Machine-learning estimates for materials that may not exist (not simulated directly).

ML-r2SCAN meta-GGA run on Li2BiS3 (space group P-1) finished: predicted band gap = 1.54 eV
ML-r2SCAN meta-GGA run on Hf2TiV4PN2 (space group Pmc2_1) finished: shear modulus = 131 GPa
ML-r2SCAN meta-GGA run on LiBeAl4Si6As9 (space group P2_1), (100) surface finished: surface energy = 0.75 J/m2
ML-r2SCAN meta-GGA run on Zr (space group P6/mmm), dilute Mg impurity finished: heat of solution from its element = 0.26 eV
ML-HSE06 hybrid DFT run on Bi2H22C15N3O12 (space group P1) finished: predicted band gap = 3.61 eV
ML-r2SCAN meta-GGA run on Hf5NbZn3Pd5 (space group P-31m) finished: shear modulus = 42.1 GPa
ML-r2SCAN meta-GGA run on CaRhIn (space group Pnma), paired Ca-on-In and In-on-Ca antisites, charge: 0 finished: energy to exchange two nearby atoms = 1.23 eV
ML-r²SCAN with HSE06's shift run on amorphous Hf/Sr-doped Al2O3 (14 cation % Hf and 5 cation % Sr) (remark: a learned potential made the glass; this method failed a lab check) finished: predicted Tauc gap = 5.88 eV
ML-r²SCAN+rVV10 run on iridium oxide (110)/tin selenide monolayer contact finished: unrelaxed work of separation = 2.49 J/m²
ML-r²SCAN with HSE06 band edges run on YPd3 in contact with aluminum nitride (0001) (remark: this method failed a lab check) finished: electron barrier = 2.81 eV
ML-r2SCAN meta-GGA run on LaCoIn5 (space group P4/mmm) finished: resistivity at 300 K = 15.8 μΩ cm
ML-r²SCAN+rVV10 with HSE06 band edges run on B1 magnesium oxide (100)/tetragonal copper cadmium tin sulfide (001) finished: valence offset (film less substrate) = -1.54 eV
ML-r2SCAN meta-GGA run on NbScAl (space group I422) finished: shear modulus = 53 GPa
ML-r²SCAN+rVV10 with HSE06 band edges run on BaAgScS3 (space group P2_1/m), barium antisite on the scandium site, in the growth that favours it most (remark: further charges may be stable) finished: formation energy with Fermi level in mid gap = 1.52 eV
ML-r²SCAN+rVV10 run on Ba3SrTe4 (space group Cmmm), (111) surface, from the bulk band edges finished: ionization potential = 4.56 eV
ML-r2SCAN meta-GGA run on α-Ta, dilute Ge impurity finished: heat of solution from its element = -0.56 eV
ML-r²SCAN with HSE06 band edges run on WRh3 in contact with diamond(100) (remark: this method failed a lab check) finished: electron barrier = 4.39 eV
ML-r²SCAN with HSE06's shift run on a-Si23.6Al10Sr2.1O64.3 (remark: a learned potential made the glass; this method failed a lab check) finished: predicted Tauc gap = 6.71 eV
ML-r2SCAN meta-GGA run on Nb2CrMn5B2 (space group P4/mbm) finished: predicted band gap = 0.00 eV
ML-r2SCAN meta-GGA run on CaMn(CO3)2 (space group P-3) finished: shear modulus = 36.1 GPa
ML-r2SCAN meta-GGA run on Ta3Pb on amorphous ZrO2 (remark: a learned potential made the glass; this method failed a lab check) finished: effective work function = 4.11 eV
ML-r2SCAN meta-GGA run on Pb2RuO6 (space group Pbcn), neutral vacant oxygen site, O-rich finished: formation energy = 1.35 eV
ML-r2SCAN meta-GGA run on AcPuI (space group P-3m1) finished: shear modulus = 13.6 GPa
ML-r2SCAN meta-GGA run on a-HfO2 covered by largely disordered CuHf (remark: a learned potential made the glass; this method failed a lab check) finished: effective work function = 3.59 eV